Estimates, from a fitted model

Columns: ML-estimated band gap [eV]; ML-estimated heat of formation [eV/atom]; ML-estimated compression modulus [GPa]; ML-estimated Debye θ [K]
Al0.5In0.5N: 2.86 -0.8 168 557
Al2Ag2Bi2S2.7Se0.3Cl8: 2.13 -1.1 23.6 172
NdNa3Se3: 2.57 -1.6 32.1 232
Tl2PdCl6: 1.80 -0.9 17.9 135
Mn2GeTe4: 0.73 -0.36 28.3 171
Sr0.9Ca0.1HBr: 4.72 -1.6 33.0 250
Cu3Al4EuO12: 1.62 -2.4 216 676
YSbBS0.04O3.96F: 3.79 -2.8 93 394